Estimated by a model fitted to DFT

With ML-estimated r2SCAN+rVV10, we obtain for cubic LaMg (100) deposited on cubic CdTe (110) (remark: this method failed a lab check: work of separation) a work of separation of 1.7 J/m².

Calculations on cubic Ta (110) deposited on monoclinic NbSe3 (10-1) with ML-estimated r2SCAN+rVV10 yield a work of separation of 2.4 J/m².

With ML-estimated r2SCAN+rVV10, we obtain for cubic ZrRu (100) deposited on cubic SiC2N4 (100) (remark: this method failed a lab check: work of separation) a work of separation of 2.52 J/m².

Calculations on Fd-3m NdPt2(111) on P63/m Ti3Se4(10-10) with ML-estimated r2SCAN+rVV10 yield a work of separation of 2.09 J/m².

With ML-estimated r2SCAN+rVV10, we obtain for cubic Mo3Al2C (100) deposited on rhombohedral LiPb (10-11) a work of separation of 2.28 J/m².

With ML-estimated r2SCAN+rVV10, we obtain for Fm-3m Cu(111) on I-42d AgAlSe2(101) (remark: this method failed a lab check: work of separation) a work of separation of 1.38 J/m².

With ML-estimated r2SCAN+rVV10, we obtain for cubic Cu (100) deposited on cubic Li3Sb (110) (remark: this method failed a lab check: work of separation) a work of separation of 1.67 J/m².

With ML-estimated r2SCAN+rVV10, we obtain for cubic CaF2 (111) deposited on cubic Cs2TeBr6 (111) a work of separation of 0.25 J/m².